Output of a DFT surrogate for known or invented materials.

Formula	Symmetry	System	Functional	Remark	Ionization potential [eV]
AlSbO4	C2	(131) surface, from the bulk band edges	ML-HSE06 hybrid DFT	-	9.16
KOH	Cmc21, #36	(100) surface plane, from the bulk band edges	ML-r2SCAN meta-GGA	-	3.97
BaGa4O7	P63/m, #176	(10-10) surface plane, from the bulk band edges	ML-r2SCAN+rVV10	-	6.59
SrCuF4	I4/mcm, #140	(101) surface plane, from the bulk band edges	ML-r2SCAN meta-GGA	-	6.73
Mg5Al4Ga2Ge2P12	Pc	(11-3) surface, from the bulk band edges	ML-r2SCAN+rVV10	-	5.61
LuInO3	C2/c, #15	(111) surface plane, from the bulk band edges	ML-r2SCAN meta-GGA	-	6.44
AuUFeO6	C2/c, #15	(001) surface plane, from the bulk band edges	ML-r2SCAN meta-GGA	-	6.77
Al2SnGeBi2O8	Ama2, #40	(100) surface plane, from the bulk band edges	ML-r2SCAN meta-GGA	-	5.36
SrZrO3	P63/mmc, #194	(10-10) surface plane, from the bulk band edges	ML-HSE06 hybrid DFT	-	5.67
BiCdO(SbO4)	P-1, #2	(100) surface plane, from the bulk band edges	ML-r2SCAN meta-GGA	-	6.01
Ag5SiO4	Pnnm, #58	(100) surface plane, from the bulk band edges	ML-r2SCAN meta-GGA	-	5.63
ZnInAlBr6	C2, #5	(100) surface plane, from the bulk band edges	ML-r2SCAN+U	-	6.52
Ga7InO12	P-1, #2	(110) surface plane, from the bulk band edges	ML-r2SCAN meta-GGA	-	7.16
CH5Al9Br5K	P4/nmm, #129	(101) surface plane, from the bulk band edges	ML-r2SCAN+rVV10	-	4.81
Mg6Zn2NiO9	P-3m1, #164	(0001) surface plane, from the bulk band edges	ML-r2SCAN meta-GGA	-	4.90
Rb10O3Br4	I4/mmm, #139	(001) surface plane, from the bulk band edges	ML-r2SCAN meta-GGA	-	2.11
PdS2	C2/c	(11-3) surface, from the bulk band edges	ML-r2SCAN meta-GGA	-	5.73
ZnScGaO4	R3m, #160	(11-20) surface plane, from the bulk band edges	ML-r2SCAN meta-GGA	-	6.07
AgCo(SeO3)2	Pna21, #33	(100) surface plane, from the bulk band edges	ML-r2SCAN+U	-	7.45
C12H16Cl2N2O	P-1, #2	(1-21) surface plane, from the bulk band edges	ML-r2SCAN meta-GGA	-	5.92
CaCrMoO4	Pmmn, #59	(111) surface plane, from the bulk band edges	ML-r2SCAN+rVV10	-	4.29
AgTiVO5	P212121, #19	(100) surface plane, from the bulk band edges	ML-HSE06 hybrid DFT	-	7.62
CaVO2(PO4)	P21/c, #14	(001) surface plane, from the bulk band edges	ML-r2SCAN meta-GGA	-	8.00
Cs2LaGdO4	P-3m1, #164	(01-13) surface plane, from the bulk band edges	ML-r2SCAN meta-GGA	-	3.20
Nd3MnGaS7	P63, #173	(21-30) surface plane, from the bulk band edges	ML-HSE06 hybrid DFT	4f levels left out	4.62
AgCu2AsS4	Pmn21, #31	(010) surface plane, from the bulk band edges	ML-r2SCAN meta-GGA	-	5.23
YIn2AgMo2O11	P2, #3	(11-1) surface plane, from the bulk band edges	ML-HSE06 hybrid DFT	-	7.32
Rb2Sc2ZrS6	C2/m, #12	(131) surface plane, from the bulk band edges	ML-r2SCAN+rVV10	-	5.14
BaRe2O8·H2O	P-1, #2	(100) surface plane, from the bulk band edges	ML-r2SCAN meta-GGA	-	8.08
BH4TiPO4·H2O	Pmn21, #31	(100) surface plane, from the bulk band edges	ML-HSE06 hybrid DFT	-	7.56
RbSnHP3O10	C2/c	(110) surface, from the bulk band edges	ML-r2SCAN+U	-	6.83
Na2Ta2WS6	Cmc21, #36	(100) surface plane, from the bulk band edges	ML-HSE06 hybrid DFT	-	2.53